Machine-learning estimates, not calculations

cubic Y2O3 (Ia-3), vacancy of O next to interstitial Be | ML-predicted hybrid DFT (HSE06) | complex binding energy ((V_O–Be_i)^{0} formed from V_O^{0} + Be_i^{0}, isolated defects minus complex): 0.51 eV
Si (elemental silicon), substitutional Sb adjacent to substitutional Br | ML-predicted hybrid DFT (HSE06) | complex binding energy (n-type limit, EF = Ec, isolated defects minus complex): 0.89 eV
4H-carborundum, interstitial Be adjacent to an As dopant on a Si site | surrogate hybrid DFT (HSE06) | complex binding energy ((As_Si–Be_i)^{+} formed from As_Si^{+} + Be_i^{0}, isolated defects minus complex): 0.23 eV
monoclinic hafnium(IV) oxide (P21/c), Hf vacancy adjacent to a Cu dopant on a Hf site | ML-predicted hybrid DFT (HSE06) | complex binding energy (Fermi level at the host's own trapped hole's level, isolated defects minus complex): 0.13 eV
GaAs (gallium monoarsenide), W dopant on a Ga site adjacent to a Sb dopant on a Ga site | estimated hybrid DFT (HSE06) | complex binding energy ((Sb_Ga–W_Ga)^{2+} formed from Sb_Ga^{2+} + W_Ga^{0}, isolated defects minus complex): 0.13 eV
tetragonal SrTiO3 (I4/mcm), F on O's site next to N on O's site | ML-predicted hybrid DFT (HSE06) | complex binding energy ((F_O–N_O)^{5+} formed from F_O^{+} + N_O^{4+}, isolated defects minus complex): -0.1 eV
bixbyite diindium trioxide, S dopant on an O site adjacent to an Al dopant on an In site | ML-hybrid DFT (HSE06) | complex binding energy ((Al_In–S_O)^{0} formed from Al_In^{0} + S_O^{0}, isolated defects minus complex): 0.32 eV
Ge (germanium), interstitial Cl adjacent to substitutional Te | estimated hybrid DFT (HSE06) | complex binding energy (n-type limit, EF = Ec, isolated defects minus complex): 0.73 eV
α-quartz SiO2 (P3221), Be on Si's site next to interstitial O | ML-estimated hybrid DFT (HSE06) | complex binding energy (neutral pair from neutral constituents, isolated defects minus complex): 2.77 eV
HfZrO4 (Pc), Ba on Hf's site next to interstitial O, an ordered alloy | ML-predicted hybrid DFT (HSE06) | complex binding energy (neutral pair from neutral constituents, isolated defects minus complex): 1.41 eV
β-trisilicon tetranitride, Nb dopant on a Si site adjacent to a C dopant on a Si site | ML-predicted hybrid DFT (HSE06) | complex binding energy (p-type limit, EF = Ev, isolated defects minus complex): 0.26 eV
wurtzite GaN (P63mc), Ag on Ga's site next to a vacancy of N | ML-estimated hybrid DFT (HSE06) | complex binding energy (neutral pair from neutral constituents, isolated defects minus complex): 4.43 eV
Si2N2O (disilicon dinitride oxide) (Cmc21), Te dopant on a N site adjacent to a Ta dopant on a Si site | ML-hybrid DFT (HSE06) | complex binding energy ((Ta_Si–Te_N)^{+} formed from Ta_Si^{0} + Te_N^{+}, isolated defects minus complex): 0.96 eV
zinc-blende ZnS (F-43m), F on S's site next to Mg on Zn's site | estimated hybrid DFT (HSE06) | complex binding energy (EF = Ev + Eg/2, isolated defects minus complex): 0.43 eV
molybdenite (moly disulfide) (P63/mmc), Na dopant on a Mo site adjacent to a Lu dopant on a Mo site | ML-predicted hybrid DFT (HSE06) | complex binding energy ((Lu_Mo–Na_Mo)^{3-} formed from Lu_Mo^{-} + Na_Mo^{2-}, isolated defects minus complex): -0.35 eV
zircon-type ZrSiO4, interstitial F adjacent to a Te dopant on an O site | estimated hybrid DFT (HSE06) | complex binding energy (neutral pair from neutral constituents, isolated defects minus complex): 1.75 eV
β-gallium sesquioxide (C2/m), interstitial Li adjacent to interstitial H | ML-estimated hybrid DFT (HSE06) | complex binding energy ((H_i–Li_i)^{0} formed from H_i^{+} + Li_i^{+} + 2 e⁻, isolated defects minus complex): 0.03 eV
monoclinic zirconium(IV) oxide (P21/c), Si dopant on an O site adjacent to an Al dopant on a Zr site | surrogate hybrid DFT (HSE06) | complex binding energy ((Al_Zr–Si_O)^{3+} formed from Al_Zr^{-} + Si_O^{4+}, isolated defects minus complex): 3.25 eV
hexagonal lanthanum sesquioxide, interstitial Li adjacent to a C dopant on a La site | ML-hybrid DFT (HSE06) | complex binding energy (neutral pair from neutral constituents, isolated defects minus complex): 2.66 eV
alpha-aluminum(III) oxide, interstitial O adjacent to a P dopant on an O site | ML-estimated hybrid DFT (HSE06) | complex binding energy ((P_O–O_i)^{3-} formed from P_O^{-} + O_i^{2-}, isolated defects minus complex): -0.08 eV
quartz-type germanium(IV) oxide, interstitial Li adjacent to a Hf dopant on a Ge site | ML-estimated hybrid DFT (HSE06) | complex binding energy (neutral pair from neutral constituents, isolated defects minus complex): 0.29 eV
rutile SnO2 (P42/mnm), Ca on Sn's site next to K on Sn's site | estimated hybrid DFT (HSE06) | complex binding energy ((Ca_Sn–K_Sn)^{3-} formed from Ca_Sn^{2-} + K_Sn^{-}, isolated defects minus complex): 0.6 eV
C (carbon) (Fd-3m), interstitial Li adjacent to interstitial H | ML-predicted hybrid DFT (HSE06) | complex binding energy (EF = Ev + Eg/2, isolated defects minus complex): 1.81 eV
ZnO (zinc monoxide), F dopant on an O site adjacent to a C dopant on a Zn site | surrogate hybrid DFT (HSE06) | complex binding energy (neutral pair from neutral constituents, isolated defects minus complex): 0.95 eV